Surrogate-model predictions

Q: What does ML-estimated HSE06 hybrid DFT give for Ca on Hf's site next to interstitial F in HfO2 in Pca21?
A: The E_bind (positive if bound) for Ca_Hf^{0} + F_i^{0} -> (Ca_Hf-F_i)^{0} is 1.41 eV.

Q: What does ML-predicted HSE06 hybrid DFT give for the O-Sb pair (O_C–Sb_Si) in 4H-CSi (remark: shallow levels aren't counted)?
A: The double donor level (+2/+1) above Ev is 0.92 eV.

Q: What does surrogate HSE06 hybrid DFT give for Ga on Al's site next to interstitial C in alpha-Al2O3 in R-3c (remark: shallow levels aren't counted)?
A: The double donor level (+2/+1) above Ev is 2.51 eV.